A fitted model's guesses for known or invented materials (not calculations)

crystal  space group  functional  result
ZrGe2–AlGaAs2 (110) interface  -  ML-r2SCAN  areal energy density of the interface 0.65 J m-2
Fe9Al3GdSi8  P4/mmm  ML-r2SCAN  predicted band gap 0.00 eV
Zr2OSe3  C2/m  ML-r2SCAN+rVV10  bulk modulus K 44.9 GPa
GdRu7B16(10-1) surface  P2_1/m  ML-r2SCAN  work function φ 4.46 eV
Sn2ZnHgAs4  I-4  ML-HSE06  predicted band gap 0.06 eV
CaF2(100) surface  Pbca  ML-r2SCAN+rVV10  ionization potential 8.31 eV
BeRb2GeS4  Fddd  ML-HSE06  predicted band gap 3.74 eV
SrTiN2 (001) [P4/nmm] covered by BaF2 (110) [Fm-3m]  -  ML-r2SCAN+rVV10 with HSE06 band edges  VBO (BaF2 relative to SrTiN2) -5.68 eV